Machine-learning estimates, not calculations

TiO2 in P4_2/mnm, diffusion of O-site Cl via O vacancies, rutile, q=+1 | ML-r²SCAN | migration barrier 2.56 eV
HfO2 in Pca2_1, Te_{i} diffusion, polar orthorhombic, q=0 | ML-r²SCAN | migration barrier 1.03 eV
CaF2 in Fm-3m, S_{i} diffusion, fluorite-type, q=0 | estimated r²SCAN | migration barrier 0.76 eV
SiO2 in P3_221, diffusion of O-site I via O vacancies, α-quartz, q=+3 | surrogate HSE06 | migration barrier 3.88 eV
GeO2 in P4_2/mnm, interstitial vanadium diffusion, rutile, q=+4 | ML-HSE06 | migration barrier 0.93 eV
ZnS in F-43m, diffusion of Zn-site Sc via Zn vacancies, zinc-blende, q=-1 | estimated r²SCAN | migration barrier 1.44 eV
ZrO2 in P4_2/nmc, diffusion of Zr-site In via Zr vacancies, tetragonal, q=-5 | surrogate r²SCAN | migration barrier 2.57 eV
ZnTe in F-43m, Lu_{i} diffusion, zinc-blende, q=+3 | surrogate r²SCAN | migration barrier 1.34 eV
SiC in F-43m, Sn_{i} diffusion, 3C, q=0 | ML-predicted r²SCAN | migration barrier 2.12 eV
Si in Fd-3m, As_{i} diffusion, diamond-cubic, q=+3 | ML-estimated r²SCAN | migration barrier 1.43 eV
Cu2O in Pn-3m, B_{i} diffusion, cuprite, q=+1 | surrogate r²SCAN | migration barrier 0.96 eV
AlAs in F-43m, S_{i} diffusion, zinc-blende, q=+2 | ML-predicted r²SCAN | migration barrier 1.29 eV
Ga2O3 in C2/m, diffusion of O-site Br via O vacancies, β-phase, q=+3 | ML-predicted r²SCAN | migration barrier 2.06 eV
Al2O3 in C2/m, Nb migration by the interstitial mechanism, θ-phase, charge +1 | surrogate HSE06 | migration barrier 0.86 eV
GaN in P6_3mc, Ti_{i} diffusion, wurtzite, q=0 | surrogate HSE06 | migration barrier 1.46 eV
Au in Fm-3m, Ag migration by the vacancy mechanism, fcc, on Au's site, paired with a vacancy of Au | ML-r²SCAN | migration barrier 0.91 eV